Surrogate-model predictions

Calculations on P42/mnm IrO2(100) on P63/m PrBr3(10-10) with surrogate r2SCAN+rVV10 (remark: this method failed a lab check: work of separation) yield a work of separation of 1.1 J/m².
With surrogate r2SCAN+rVV10, we obtain for thorium tetrachloride (101) (I4_1/amd) covered by KTbS2(0001) (R-3m) a work of separation of 0.2 J/m².
Calculations on magnesium iodide (0001) (P-3m1) covered by cesium hexachloroplumbate(IV) (111) (Fm-3m) with surrogate r2SCAN+rVV10 yield a work of separation of 0.2 J/m².
With surrogate r2SCAN+rVV10, we obtain for tantalum hemicarbide (0001) (P-3m1) covered by dysprosium dihydride (111) (Fm-3m) a work of separation of 2.6 J/m².
With surrogate r2SCAN+rVV10, we obtain for rubidium hexachloroplatinate (111) (Fm-3m) covered by gadolinium vanadate (100) (I4_1/amd) a work of separation of 0.5 J/m².
With surrogate r2SCAN+rVV10, we obtain for HgIn(10-14) (R-3m) covered by Ta4AlC3(0001) (P6_3/mmc) a work of separation of 2.6 J/m².
With surrogate r2SCAN+rVV10, we obtain for Y2BiO2(001) (I4/mmm) covered by nickel monoboride (010) (Cmcm) a work of separation of 2.8 J/m².
Calculations on titanium carbide (100) (Fm-3m) covered by VRh3(100) (Pm-3m) with surrogate r2SCAN+rVV10 yield a work of separation of 4.1 J/m².
Calculations on Pnma SrGd2O4(100) on Immm Sr2PdO3(001) with surrogate r2SCAN+rVV10 yield a work of separation of 1.1 J/m².
With surrogate r2SCAN+rVV10, we obtain for SrCaSn(001) (Pnma) covered by Ca3VN3(001) (Cmcm) a work of separation of 1.1 J/m².
With surrogate r2SCAN+rVV10, we obtain for tellurium dioxide (100) (P4_12_12) covered by silica(100) (I-42d) a work of separation of 2.3 J/m².
With surrogate r2SCAN+rVV10, we obtain for P6/mmm TiB2(0001) on P4/mmm FeNi(001) a work of separation of 6.3 J/m².
With surrogate r2SCAN+rVV10, we obtain for Sr3Sn2O7(100) (Cmcm) covered by bismuth oxybromide (001) (P4/nmm) a work of separation of 0.4 J/m².
With surrogate r2SCAN+rVV10, we obtain for Pt3Te4(0001) (R-3m) covered by cobalt monosilicide (111) (P2_13) a work of separation of 1.8 J/m².
Calculations on sodium yttrium sulfide (0001) (R-3m) covered by zirconium monogermanide (001) (Pnma) with surrogate r2SCAN+rVV10 (remark: this method failed a lab check: work of separation) yield a work of separation of 1 J/m².
With surrogate r2SCAN+rVV10, we obtain for tantalum dioxide (100) (P4_2/mnm) covered by niobium carbide (100) (Fm-3m) a work of separation of 0.8 J/m².
With surrogate r2SCAN+rVV10, we obtain for Ni3Ge(100) (Pm-3m) covered by aluminum(111) (Fm-3m) a work of separation of 5.2 J/m².
Calculations on Y4C5(010) (Pbam) covered by platinum(100) (Fm-3m) with surrogate r2SCAN+rVV10 yield a work of separation of 4.3 J/m².
Calculations on aluminum fluoride (10-14) (R-3c) covered by tungsten carbide (11-20) (P-6m2) with surrogate r2SCAN+rVV10 (remark: this method failed a lab check: work of separation) yield a work of separation of 1.4 J/m².
With surrogate r2SCAN+rVV10, we obtain for diplatinum silicide (112) (I4/mmm) covered by molybdenum diboride (10-14) (R-3m) a work of separation of 2.8 J/m².
With surrogate r2SCAN+rVV10, we obtain for Na(110) on TaC(001) (rock salt structure) (remark: this method has passed no lab check, and failed one on pairs that react) a work of separation of 0.9 J/m².
With surrogate r2SCAN+rVV10, we obtain for P-3m1 Ni2In3(01-11) on Fm-3m ZrN(100) a work of separation of 1.6 J/m².
Calculations on ditantalum boride (101) (I4/mcm) covered by dititanium nitride (111) (P4_2/mnm) with surrogate r2SCAN+rVV10 yield a work of separation of 4.2 J/m².
With surrogate r2SCAN+rVV10, we obtain for I4/mcm Mo5Si3(110) on Fm-3m Ir(111) a work of separation of 5.3 J/m².